Properties predicted by machine learning for known or invented materials (not calculations)

RuO₂(110)–1L-WSe₂ interface; ML-r2SCAN+rVV10; work per unit area to rigidly separate the interface: 0.42 J/m^2
tetragonal CdCs₃Cl₅ in I4/mcm; ML-r2SCAN+U+rVV10; effective hole mass: 4.4 m₀
Ge(IO3)4 in P-1; ML-r2SCAN+rVV10; G: 26.7 GPa
rhombohedral Pb₈ZnB₆O₁₈ in R-3, vacant oxygen site (Va_O); ML-r2SCAN with HSE06 band edges (remark: further charges may be stable); transition level ε(1+/0) measured from the VBM: 2.48 eV
a-N₃₆O₇Si₅₇ (2.615 g/cm3); ML-r2SCAN+rVV10 (remark: a learned potential made the glass); tensile modulus: 167 GPa
monoclinic TaSrF₇ in P2₁/m, oxygen incorporated on the fluorine sublattice (O_F); ML-HSE (remark: further charges may be stable); transition level ε(0/1−) measured from the VBM: 3.73 eV
crystalline W₃Ta gate electrode on a-HfO₂, interfacial oxygen 7 nm⁻²; ML-r²SCAN (remark: a learned potential made the glass); unrelaxed Wad: 3.06 J/m^2
monoclinic AlScLa₄N₆ in Cm; ML-r²SCAN; estimated energy gap: 1.26 eV
orthorhombic Zn₂HgS₃(010) surface in Cmc2₁, from the bulk band edges; ML-HSE; ionization potential: 6.52 eV
Cs2Pd(CN)4 in Imma; ML-r²SCAN; average electron effective mass: 1.38 m₀
hexagonal CuAlO₂(10-10)/BaPdS₂(110) interface; ML-r2SCAN+rVV10 (remark: this method failed a lab check); work of separation per unit area: 0.48 J/m^2
Y3TlSe6 in Cmc21, (021) surface; ML-r²SCAN; surface energy γ: 0.43 J/m^2
MnO₂(110)/CdTe(100) interface; ML-r2SCAN+rVV10 (remark: this method failed a lab check); work of separation per unit area: 1.02 J/m^2
amorphous Ti73H18N9 at 2.279 g/cm³; ML-r2SCAN+rVV10 (remark: a learned potential made the glass); tensile modulus: 127 GPa
stack of two TaNi₂Te₂ monolayers; ML-r2SCAN+rVV10 (remark: this method failed a lab check); separation energy per unit area: 0.371 J/m^2
NaSrMg4Cr4Si5O20(PO4) in I-4c2; ML-r2SCAN+U; formation enthalpy: -2.86 eV atom⁻¹
trigonal Co₂Ga₂Al₄BaO₁₄ in P3m1; ML-HSE; estimated energy gap: 2.84 eV
monoclinic Ga₃Rh₂Sr₂ in C2/m; ML-r²SCAN; intraband plasma frequency: 3.53 eV
a-Si₀.₇₁Al₀.₂₁B₀.₀₈OxNy (N/(N+O) = 0.14); ML-r2SCAN with HSE06's shift (remark: a learned potential made the glass; this method failed a lab check); estimated Tauc gap energy ET: 6.14 eV
Y2ZrCr4Ag2WO20 in Cmc21; ML-HSE; estimated energy gap: 2.00 eV
monoclinic MnCs₂At₂Cl₄ in P2₁; ML-HSEsol; ion-clamped dielectric constant: 4.27
monoclinic Ag₂₉Nb₇BaS₃₃(100) surface in P2₁, from the bulk band edges; ML-HSE; ionization potential: 5.78 eV
Ni₃Sn₄(001)/KMgF₃(100); ML-r2SCAN+rVV10 with HSE06 band edges (remark: this method failed a lab check); Schottky barrier Φn: 3.99 eV
hexagonal Al₃OsTa₂ in P6₃/mmc; ML-r²SCAN; formation enthalpy: -0.48 eV atom⁻¹